A fitted model's guesses for materials that may not exist (not simulated directly)

ML-r2SCAN+rVV10 gives C20H12MnCl2O4 (space group C2/c) a hole effective mass mp* of 24.5 m₀.

ML-r2SCAN+U predicts that Ga2As4O9 (space group C2/c) has a hole effective mass mp* of 4.1 m₀.

ML-r2SCAN meta-GGA gives PbCa2S3 (space group Cmcm) a hole effective mass mp* of 0.288 m₀.

ML-r2SCAN meta-GGA gives AcKF4 (space group P4/mmm) a hole effective mass mp* of 4.6 m₀.

ML-r2SCAN+U predicts that ZnSrB2O5 (space group Pbca) has a hole effective mass mp* of 6.6 m₀.

ML-r2SCAN+U+rVV10 predicts that UK2RbCl6 (space group R3) has a hole effective mass mp* of 48 m₀.

ML-r2SCAN+rVV10 gives Ba2Sr4Te3Se2S (space group Pccn) a hole effective mass mp* of 0.71 m₀.

ML-r2SCAN meta-GGA gives HfCuF6 (space group C2/m) a hole effective mass mp* of 18.5 m₀.